# Learned estimates of DFT results for real and hypothetical materials (not calculations)

When divanadium carbide (110) (ζ-Fe2N structure) covered by iridium (001) is calculated with ML-r2SCAN+rVV10 (remark: this method failed a lab check), the work of separation is 5.5 J/m². When Bi2Lu (Imma) is calculated with ML-DFT (PBEsol), the predicted band gap is 0.0 eV. When Ni8Co3Zn5Al (I4/m) is calculated with ML-DFT (r2SCAN), the energy of formation is -0.2 eV/atom. We ran ML-r2SCANh on Zn2Ge3O8 (P4_332) (remark: without LO-TO splitting) and found that its top optical phonon is 787 cm-1. When amorphous La49Si47Ti4 oxide is calculated with an ML model of a learned potential, the density is 4.6 g/cm³. We ran ML-r2SCAN with HSE06 band edges on the RhPb2/diamond (001) interface (remark: this method failed a lab check) and found that its electron barrier is 4.4 eV. When Co2Y5Si (I4/mcm) is calculated with ML-DFT (r2SCAN), the plasma frequency is 1.7 eV. When IrRhSi2 (P-6m2) is calculated with ML-r2SCAN, quasi-harmonic to first order, the mean linear thermal expansion at 300 K by r2SCAN is 8 10⁻⁶/K. When Mo3Ge on β-Ga2O3(001) is calculated with ML-r2SCAN with HSE06 band edges (remark: this method failed a lab check), the electron barrier is 0.5 eV. We ran ML-r2SCAN+rVV10 with HSE06 band edges on the Nb6C5 (110)/indium niobate (010) interface (remark: this method failed a lab check) and found that its electron barrier is 0.8 eV. We ran ML-r2SCAN+rVV10 with HSE06 band edges on Pm-3m RbCaF3(110) on P42/mnm TiO2(110) and found that its valence offset (film less substrate) is -2.8 eV. We ran ML-r2SCAN, quasi-harmonic to first order on Sn9AgCd7Al5Sr8 (Cm) and found that its mean linear thermal expansion at 300 K by r2SCAN is 16 10⁻⁶/K.